Surrogate-model predictions

When diffusion of N-site As via N vacancies in orthorhombic N2OSi2 in Cmc21 (q = -1) is calculated with ML-estimated r²SCAN, the migration barrier is 4.36 eV.
We ran ML-estimated HSE06 on a nearest-neighbor Mo_{B}–Li_{i} pair in cubic BN (remark: shallow levels aren't counted) and found that its charge-state transition level (-/2-) referenced to the VBM is 5.76 eV.
We ran surrogate r²SCAN on diffusion of O-site N via O vacancies in polar orthorhombic HfO2 in Pca21 (q = +1) and found that its migration barrier is 1.32 eV.
When a nearest-neighbor Na_{Mg}–F_{i} pair in MgO in Fm-3m is calculated with ML-predicted HSE06, the association energy (energy cost of separating the pair) for p-type limit, E_F = E_v is 0.91 eV.
We ran ML-predicted HSE06 on a nearest-neighbor Ge_{In}–Ta_{Ga} pair in GaInO4Zn in P2/m (alloy with ordered site occupancy) and found that its association energy (energy cost of separating the pair) for neutral pair from neutral constituents is -0.43 eV.
We ran estimated HSE06 on a nearest-neighbor Sc_{C}–Sn_{C} pair in C in Fd-3m and found that its association energy (energy cost of separating the pair) for (Sc_{C}-Sn_{C})[-] formed from Sc_{C}[-] + Sn_{C}[0] is -0.69 eV.
When a nearest-neighbor La_{Al}–Si_{As} pair in B3 AlAs is calculated with estimated HSE06 (remark: shallow levels aren't counted), the charge-state transition level (0/-) referenced to the VBM is 0.24 eV.
We ran surrogate HSE06 on a nearest-neighbor Nb_{W}–Na_{i} pair in 2H-Se2W and found that its association energy (energy cost of separating the pair) for neutral pair from neutral constituents is 1.83 eV.
We ran estimated HSE06 on a nearest-neighbor Ag_{Al}–Si_{Al} pair in theta-Al2O3 in C2/m and found that its association energy (energy cost of separating the pair) for (Ag_{Al}-Si_{Al})[0] formed from Ag_{Al}[-] + Si_{Al}[+] is 0.74 eV.
We ran surrogate HSE06 on a nearest-neighbor N_{O}–O_{Ce} pair in ceria (CeO2) (remark: shallow levels aren't counted) and found that its charge-state transition level (3+/2+) referenced to the VBM is 1.84 eV.
When a nearest-neighbor La_{Zn}–Mn_{i} pair in wurtzite OZn is calculated with ML-estimated HSE06 (remark: shallow levels aren't counted), the charge-state transition level (4+/3+) referenced to the VBM is 0.15 eV.
When a nearest-neighbor La_{Al}–Y_{Al} pair in wurtzite AlN is calculated with ML-predicted HSE06 (remark: shallow levels aren't counted), the charge-state transition level (+/0) referenced to the VBM is 0.58 eV.
When W interstitial migration in bixbyite O3Y2 in Ia-3 (q = +1) is calculated with ML-r²SCAN, the migration barrier is 1.93 eV.
We ran ML-HSE06 on a nearest-neighbor N_{S}–Se_{S} pair in tungstenite (S2W) in P63/mmc and found that its association energy (energy cost of separating the pair) for (N_{S}-Se_{S})[0] formed from N_{S}[0] + Se_{S}[0] is -0.02 eV.
We ran surrogate HSE06 on a vacancy of Si next to interstitial H in α-quartz SiO2 in P3221 and found that its association energy (energy cost of separating the pair) for (Va_{Si}-H_{i})[2-] formed from Va_{Si}[3-] + H_{i}[+] is 5.19 eV.
We ran ML-predicted HSE06 on Ag on Ga's site next to Ag on Ga's site in beta-Ga2O3 in C2/m and found that its association energy (energy cost of separating the pair) for (Ag_{Ga}-Ag_{Ga})[+] formed from Ag_{Ga}[0] + Ag_{Ga}[+] is 0.68 eV.
We ran estimated HSE06 on a nearest-neighbor Ge_{Ga}–Fe_{i} pair in zinc blende AsGa (remark: shallow levels aren't counted) and found that its charge-state transition level (2+/+) referenced to the VBM is 0.38 eV.
When a nearest-neighbor C_{Si}–C_{Si} pair in beta-N4Si3 in P63/m is calculated with estimated HSE06, the association energy (energy cost of separating the pair) for (C_{Si}-C_{Si})[-] formed from C_{Si}[-] + C_{Si}[0] is 1.15 eV.
When a nearest-neighbor Cu_{La}–N_{O} pair in hexagonal La2O3 in P-3m1 is calculated with estimated HSE06 (remark: shallow levels aren't counted), the charge-state transition level (3+/2+) referenced to the VBM is 1.75 eV.
When a nearest-neighbor Ge_{Ti}–Mn_{Ti} pair in tetragonal O3SrTi in I4/mcm is calculated with surrogate HSE06, the association energy (energy cost of separating the pair) for (Ge_{Ti}-Mn_{Ti})[2-] formed from Ge_{Ti}[0] + Mn_{Ti}[2-] is -0.09 eV.
When a nearest-neighbor Cl_{C}–F_{C} pair in 4H-CSi is calculated with surrogate HSE06 (remark: shallow levels aren't counted), the charge-state transition level (0/-) referenced to the VBM is 2.91 eV.
We ran ML-predicted r²SCAN on Y migration by the vacancy mechanism in Al in Fm-3m (fcc, on Al's site, paired with a vacancy of Al) and found that its migration barrier is 1.22 eV.
We ran ML-predicted HSE06 on a vacancy of Si next to interstitial Cr in diamond cubic Si in Fd-3m and found that its association energy (energy cost of separating the pair) for neutral pair from neutral constituents is 2.87 eV.
We ran surrogate HSE06 on a nearest-neighbor Al_{Cu}–Mn_{i} pair in cuprite (Cu2O) and found that its association energy (energy cost of separating the pair) for (Al_{Cu}-Mn_{i})[2+] formed from Al_{Cu}[+] + Mn_{i}[+] is -0.1 eV.
When Ga on Si's site next to a vacancy of Si in ZrSiO4 in I41/amd is calculated with ML-HSE06, the association energy (energy cost of separating the pair) for (Ga_{Si}-Va_{Si})[+] formed from Ga_{Si}[+] + Va_{Si}[0] is 1.05 eV.
When Pd interstitial migration in rutile GeO2 in P42/mnm (q = 0) is calculated with surrogate r²SCAN, the migration barrier is 0.37 eV.
When B on Zr's site next to Sr on Hf's site in HfZrO4 in Pc (an ordered alloy) is calculated with ML-estimated HSE06 (remark: shallow levels aren't counted), the charge-state transition level (0/-) under the CBM is 4.52 eV.
When a nearest-neighbor B_{Ga}–Na_{i} pair in wurtzite GaN is calculated with estimated HSE06, the association energy (energy cost of separating the pair) for n-type limit, E_F = E_c is 0.26 eV.
We ran surrogate r²SCAN on diffusion of O-site F via O vacancies in rutile O2Ti in P42/mnm (q = +3) and found that its migration barrier is 0.94 eV.
We ran surrogate HSE06 on a nearest-neighbor Ti_{In}–Va_{Ga} pair in CuAu-I ordered As2GaIn in P-4m2 (alloy with ordered site occupancy) and found that its association energy (energy cost of separating the pair) for (Ti_{In}-Va_{Ga})[2-] formed from Ti_{In}[+] + Va_{Ga}[3-] is 0.89 eV.
When a nearest-neighbor F_{As}–F_{As} pair in cubic AsB in F-43m is calculated with surrogate HSE06, the association energy (energy cost of separating the pair) for neutral pair from neutral constituents is 1.67 eV.
We ran estimated HSE06 on a nearest-neighbor C_{Cd}–F_{Te} pair in zinc blende CdTe in F-43m and found that its association energy (energy cost of separating the pair) for neutral pair from neutral constituents is 1.12 eV.